These calculated values have been blurred a little, so none is exact

4H-carborundum, Ge dopant on a Si site complexed with a P dopant on a C site (Ge_Si–P_C) by approximate HSE → binding energy (positive if they attract) (Fermi level at mid-gap) -0.03 eV
ferroelectric orthorhombic hafnium dioxide, Sc dopant on a Hf site complexed with a Zr dopant on a Hf site (Sc_Hf–Zr_Hf) by approximate HSE (remark: the host may rearrange around Sc_Hf(+1)) → binding energy (positive if they attract) (Sc_Hf(+1) + Zr_Hf(0) → Sc_Hf–Zr_Hf(+1)) -0.21 eV
α-quartz SiO2 [P3221], Ga on Si's site next to interstitial Cu by approximate HSE → binding energy (positive if they attract) (Ga_Si(-1) + Cu_i(+1) → Ga_Si–Cu_i(0)) 1.6 eV
wurtzite AlN [P63mc], Ga on Al's site next to Ti on Al's site by approximate HSE → transition level above valence band (0/-1) 4.64 eV
θ-aluminium oxide [C2/m], Al-site vacancy complexed with an O-site vacancy (V_Al–V_O) by approximate HSE → binding energy (positive if they attract) (v_Al(-2) + v_O(+2) → v_Al–v_O(0)) 4.05 eV
diamond cubic elemental silicon, substitutional P atom complexed with the Si self-interstitial (P_Si–Si_i) by approximate HSE (remark: P_Si–Si_i(+1) has rearranged away from the named sites) → binding energy (positive if they attract) (P_Si(+1) + Si_i(0) → P_Si–Si_i(+1)) 0.69 eV
wurtzite gallium(III) nitride, O dopant on a N site complexed with a Si dopant on a Ga site (O_N–Si_Ga) by approximate HSE → binding energy (positive if they attract) (between neutral defects) -0.57 eV
β-gallia, Ca dopant on a Ga site complexed with the Ga self-interstitial (Ca_Ga–Ga_i) by approximate HSE → transition level above valence band (+2/0) 4.72 eV